Sc2AlCu3Se6 (space group Cmcm), Cu vacancy, in the growth that favours it most; ML-r²SCAN with HSE06 band edges (remark: further charges may be stable); defect formation energy at mid-gap: -0.27 eV
triclinic Sc2Mg2Se5 (space group P-1, triclinic), Se on the Sc site (Se_{Sc}), in the growth that favours it most; ML-r²SCAN+rVV10 with HSE06 band edges (remark: further charges may be stable); defect formation energy at mid-gap: 1.57 eV
tetragonal ordered MgTe0.75Se0.25 (space group P-4m2, tetragonal), Se on the Te site (Se_{Te}), in the growth that favours it most; ML-r²SCAN with HSE06 band edges (remark: further charges may be stable); defect formation energy at mid-gap: 0.06 eV
orthorhombic CdAg2SiSe4 (space group Pmn21, orthorhombic), Cd-site vacancy (V_{Cd}), in the growth that favours it most; ML-r²SCAN with HSE06 band edges (remark: further charges may be stable); defect formation energy at mid-gap: 0.60 eV
monoclinic SiSnGe2S7 (space group P21/c, monoclinic), S on the Sn site (S_{Sn}), in the growth that favours it most; ML-r²SCAN+rVV10 with HSE06 band edges (remark: further charges may be stable); defect formation energy at mid-gap: 1.67 eV
Sr3ZnO4 (space group Cm), Ni on Zn's site, in the growth that favours it most; ML-r²SCAN with HSE06 band edges (remark: further charges may be stable); defect formation energy at mid-gap: 0.30 eV
Ag2CuAsO4 (space group P1), Tb on Ag's site; an ML model of the study of a defect (r²SCAN, against HSE06's band edges) (remark: further charges may be stable); defect formation energy for a midgap Fermi level, minimized over the allowed atomic chemical potentials: 2.74 eV
monoclinic TiS3 (space group P21/m, monoclinic), H interstitial defect (H_{i}); an ML model of the study of a defect (r²SCAN+rVV10, against HSE06's band edges) (remark: further charges may be stable); defect formation energy for a midgap Fermi level, minimized over the allowed atomic chemical potentials: 1.44 eV
Cd3SeS2 (space group Fdd2), Cd vacancy, in the growth that favours it most; ML-r²SCAN+rVV10 with HSE06 band edges (remark: further charges may be stable); defect formation energy at mid-gap: 2.05 eV
Ba5Ge2N6 (space group C2/c), Ga on Ge's site; an ML model of the study of a defect (r²SCAN, against HSE06's band edges) (remark: further charges may be stable); defect formation energy for a midgap Fermi level, minimized over the allowed atomic chemical potentials: 0.83 eV
orthorhombic ZrO2 (space group Pca21, orthorhombic), substitutional Cl impurity at the O site (Cl_{O}), in the growth that favours it most; ML-r²SCAN with HSE06 band edges (remark: further charges may be stable); defect formation energy at mid-gap: 0.84 eV
RbGaSiO4 (space group P31c), Rb on O's site, in the growth that favours it most; ML-r²SCAN with HSE06 band edges (remark: further charges may be stable); defect formation energy at mid-gap: 2.00 eV